Estimates for ideal, clean interfaces

[estimated r2SCAN+rVV10] cubic AlP(110)/tetragonal BaWO4(001) interface: work of separation = 0.8 J/m²
[estimated r2SCAN+rVV10] B20 PdGa(100)/cubic Cs2TeBr6(100) interface (remark: this method failed a lab check: work of separation): work of separation = 0.3 J/m²